Surrogate-model predictions

Ca2SnO4 (010)/Bi2Al4O9 (100) interface by ML-r2SCAN+rVV10 => work of separation 1.48 J/m²
TaSi2 (0001)/Ga (111) interface by ML-r2SCAN+rVV10 => work of separation 2.38 J/m²
NbTe2 (20-1)/SiTe2 (0001) interface by ML-r2SCAN+rVV10 => work of separation 0.38 J/m²
TaN (10-10) [P-6m2]/Mn2Au (001) interface by ML-r2SCAN+rVV10 => work of separation 2.7 J/m²
Pb (110)/Cu2O (110) interface by ML-r2SCAN+rVV10 (remark: this method failed a lab check: work of separation) => work of separation 1.49 J/m²
K (110) bonded to NaF (001) by ML-r2SCAN+rVV10 (remark: this method failed a lab check: a work of adhesion's change between two substrates) => work of separation 0.21 J/m²
NiAl (110) bonded to KCl (110) by ML-r2SCAN+rVV10 (remark: this method failed a lab check: a work of adhesion's change between two substrates) => work of separation 0.39 J/m²
Cu (100)/SiC2N4 (100) interface by ML-r2SCAN+rVV10 (remark: this method failed a lab check: work of separation) => work of separation 1.03 J/m²
R-3m NaN3(01-12) on I41/amd TiO2(101) by ML-r2SCAN+rVV10 => work of separation 0.63 J/m²
Pnma Pt2Ge3(100) on P4/mmm FeNi(001) by ML-r2SCAN+rVV10 => work of separation 3.08 J/m²
Nb (100)/FePd (001) interface by ML-r2SCAN+rVV10 => work of separation 5.09 J/m²
Cmcm YGe3(010) on P6/mmm FeSn(10-10) by ML-r2SCAN+rVV10 => work of separation 1.83 J/m²
TaS2 (0001)/CuBr (110) interface by ML-r2SCAN+rVV10 (remark: this method failed a lab check: work of separation) => work of separation 0.53 J/m²
ScS (100)/GeSe (001) interface by ML-r2SCAN+rVV10 (remark: this method failed a lab check: work of separation) => work of separation 0.66 J/m²
P63/m Si3N4(10-10) on P-4m2 InGaP2(100) [zincblende (110)] by ML-r2SCAN+rVV10 => work of separation 1.12 J/m²
In (110)/Na2PtO2 (010) interface by ML-r2SCAN+rVV10 (remark: this method failed a lab check: work of separation) => work of separation 0.81 J/m²